This document contains no calculations or measurements, only machine-learned estimates of what each named method would give. Some random noise has been added.

For reference, the ML-predicted HSE06 neutral complex binding energy for the N interstitial and an extra C atom between lattice sites on neighbouring sites in Ge is about 2.29 eV.
For Se on the Ge sublattice as a nearest neighbour of Au on the Ge sublattice in Ge, the association energy (energy released on pairing, with all species neutral) at the ML-predicted HSE06 level of theory is 1.7 eV.
Going by ML-predicted HSE06, the trap binding energy (last interstitial only, all species neutral, positive if trapped) for interstitial Cu held at the vacancy-dopant cluster B2V in Si (Fd-3m) should be about 3.39 eV.
[ML-predicted HSE06] The defect-defect binding energy for the nearest-neighbour pair of Fe at an interstitial site and an interstitial Li atom in silicon (remark: all defects neutral) is about 0.8 eV.
In this work, the complex binding energy (sum of the two neutral formation energies minus that of the neutral pair) for the Na-on-Ge substitution next to the Fe-on-Si substitution in SiGe at the ML-predicted HSE06 level is 1.38 eV.
At the ML-predicted HSE06 level, the defect-pair binding energy for the first-neighbour pair formed by the S interstitial and one Ta atom in an interstitial position in SiGe, ordered as zinc blende (the real alloy is random) (remark: all defects neutral) is about 0.6 eV.
In the ML-predicted HSE06 description of a pair of adjacent defects in SiGe, ordered as zinc blende (the real alloy is random) comprising the Se-on-Si substitution and substitutional Hf on the Si site, the neutral binding energy (referenced to the two isolated neutral defects, positive if pairing is favoured) is 0.1 eV.
Using ML-predicted HSE06, we find that the overall binding energy for the vacancy-centred Be3PV cluster in silicon (remark: all defects neutral) is about 6.5 eV.
Question: For the In-on-Si substitution in the first coordination shell of the Ge vacancy in SiGe (F-43m) (remark: all defects neutral), what is the pairwise binding energy in ML-predicted HSE06? Answer: about 1.5 eV.
For one Ag atom in place of a host Ge atom in the first coordination shell of the Zr_i defect in germanium, the pair dissociation energy (energy needed to split the neutral pair into isolated neutral defects) at the ML-predicted HSE06 level of theory is 2.1 eV.
Method: ML-predicted HSE06; property: pair binding energy; structure: one F atom in place of a host Ge atom and Cd on the Si sublattice in adjacent positions in the SiGe (F-43m) lattice (remark: all defects neutral); value: about 2.2 eV.
